Estimates from a network trained on simulations for materials that may not exist (not simulated directly).

Ru2Zn6Ga (space group C2/m) by ML-PBEsol => bulk modulus B<sub>0</sub> 146 GPa
Gd<sub>2</sub>Be<sub>9</sub>Zn<sub>3</sub>HgS<sub>16</sub> (space group No. 122) by ML-r2SCAN+D4 => κ<sub>L</sub> (avg., isotopically pure, 300 K, r2SCAN-BTE) 3.9 W/(m·K)
Co8Zn5B4 (space group Cmmm), Co and Zn on each other's sites, charge: 0 by ML-r2SCAN => formation energy of a close antisite pair 0.59 eV
Li2HgSnTe2S2 (space group C2), (100) surface by ML-r2SCAN+rVV10 => ionization potential (IP) 5.42 eV
SnSe (space group Cmcm) by ML-r2SCAN+D4 => modulus of rigidity 17.6 GPa
amorphous SnO<sub>2</sub>-ZnO-MgO (molar ratio 38:37:25) by ML-r2SCAN (remark: a learned potential made the glass) => static dielectric constant 13.6
RaCa<sub>2</sub>Ti<sub>6</sub>O<sub>15</sub> (space group No. 59), V<sub>O</sub> center by ML-DD-RSH-CAM (remark: further charges may be stable) => (0/-) defect level above the top of the valence band 5.01 eV
Co<sub>53</sub>Fe<sub>24</sub>Y<sub>23</sub> glass by ML-r2SCAN (remark: a learned potential made the glass) => energy of formation ΔE<sub>f</sub> 0.03 eV atom⁻¹
Ti<sub>4</sub>CoMoPdPt<sub>8</sub>(001) slab (space group No. 10) by ML-r2SCAN => meta-GGA (r2SCAN) adsorption energy for *S -1.77 eV
β-Al<sub>0.75</sub>Ga<sub>1.25</sub>O<sub>3</sub>–β-Al<sub>0.5</sub>In<sub>0.25</sub>Ga<sub>1.25</sub>O<sub>3</sub> heterointerface, coherently strained to (001)-oriented β-In<sub>0.25</sub>Ga<sub>1.75</sub>O<sub>3</sub> by an ML model of a dielectric-dependent hybrid + spin-orbit coupling (remark: this method failed a lab check) => barrier height for electrons going from the first layer to the second layer -0.39 eV
GaAs0.3125P0.6875/Al0.125Ga0.875As on GaAs(001) by ML-HSE06 + spin-orbit coupling (remark: this method failed a lab check) => barrier height for holes going from the first layer to the second layer -0.11 eV
amorphous Ga<sub>0.76</sub>Ti<sub>0.17</sub>Y<sub>0.07</sub>O<sub>1.47</sub>N<sub>0.08</sub> by ML-r2SCAN (remark: a learned potential made the glass) => per-atom formation energy -2.42 eV atom⁻¹
Y<sub>2</sub>Zr<sub>12</sub>Sc<sub>3</sub>Ti<sub>2</sub>C<sub>12</sub>N<sub>7</sub> (space group No. 215) by ML-r2SCAN => bulk modulus B<sub>0</sub> 221 GPa
NiAu<sub>4</sub>S<sub>3</sub>(001) slab (space group No. 5) by ML-RPBE => vacuum work function 5.26 eV
Zr2Pt (space group I4/mcm), (001) surface by ML-r2SCAN => vacuum work function 4.14 eV
Fm-3m ZrB12(111) on Fm-3m GeTe(111) by ML-r2SCAN+rVV10 with HSE06 band edges (remark: this method failed a lab check) => barrier height Φ<sub>Bn</sub> 0.37 eV
amorphous Si0.8Tm0.2O1.9 on GaAs by ML-r2SCAN with hybrid band edges (remark: a learned potential made the glass; this method failed a lab check; 4f levels left out) => barrier height for electrons going from the semiconductor to the insulator 3.40 eV
amorphous Si<sub>0.7</sub>Sc<sub>0.21</sub>La<sub>0.09</sub>O<sub>0.22</sub>N<sub>1.09</sub> by ML-r2SCAN+rVV10 (remark: a learned potential made the glass) => density ρ 3.58 g/cm^3
1L MoSSe (Se side down) supported on Nb(100) by ML-r2SCAN+rVV10 => unrelaxed work of separation W<sub>sep</sub> 2.10 J/m^2
CrSbS (space group No. 29) by ML-r2SCAN+rVV10 => predicted E<sub>gap</sub> 0.68 eV
CaNbCdCoO6 (space group P-1) by ML-r2SCAN+U => modulus of rigidity 88 GPa
Mn<sub>4</sub>GeSe<sub>2</sub> (space group No. 12), Ge<sub>Se</sub> center by ML-r2SCAN+rVV10 with HSE06 band edges (remark: further charges may be stable) => (0/-) defect level above the top of the valence band 0.57 eV
Ba<sub>0.5</sub>Sr<sub>0.5</sub>HfO<sub>3</sub>–NaTa<sub>0.5</sub>Sb<sub>0.5</sub>O<sub>3</sub> heterointerface, coherently strained to (001)-oriented Sr<sub>0.5</sub>Pb<sub>0.5</sub>SnO<sub>3</sub> by an ML model of a dielectric-dependent hybrid + spin-orbit coupling (remark: this method failed a lab check) => barrier height for electrons going from the first layer to the second layer -1.38 eV
HoTaO<sub>4</sub> (space group No. 15), F<sub>O</sub> center by ML-HSE06 (remark: further charges may be stable; 4f levels left out) => (0/-) defect level above the top of the valence band 5.06 eV